Values estimated by a neural network for possibly hypothetical materials:

SiO2 with a Tc3Ti overlayer by ML-DFT (r2SCAN) (remark: a learned potential made the glass; this method failed a lab check) → effective work function (EWF) 4.08 eV
HfSiO4 with a NiY overlayer by ML-DFT (r2SCAN) (remark: a learned potential made the glass; this method failed a lab check) → effective work function (EWF) 3.74 eV
Al2O3 with a crystalline Nb3PdC4 overlayer by ML-DFT (r2SCAN) (remark: a learned potential made the glass; this method failed a lab check) → effective work function (EWF) 4.31 eV
Al2O3 with a crystalline Ti3HfC4 overlayer by ML-DFT (r2SCAN) (remark: a learned potential made the glass; this method failed a lab check) → effective work function (EWF) 4.71 eV
HfSiO4 with a Zr overlayer by ML-DFT (r2SCAN) (remark: a learned potential made the glass; this method failed a lab check) → effective work function (EWF) 3.91 eV
HfO2 with a largely disordered IrLu overlayer by ML-DFT (r2SCAN) (remark: a learned potential made the glass; this method failed a lab check) → effective work function (EWF) 3.60 eV
crystalline RuW on amorphous HfO2 by ML-DFT (r2SCAN) (remark: a learned potential made the glass; this method failed a lab check) → effective work function (EWF) 4.22 eV
crystalline Al3Mo on amorphous SiO2 by ML-DFT (r2SCAN) (remark: a learned potential made the glass; this method failed a lab check) → effective work function (EWF) 3.97 eV